Formula & Method & Remark & Schottky barrier Φ_n [eV] \\
\hline
WIr3 on AlGaN2(10-10) & ML-r2SCAN with HSE06 band edges & this method failed a lab check & 2.11 \\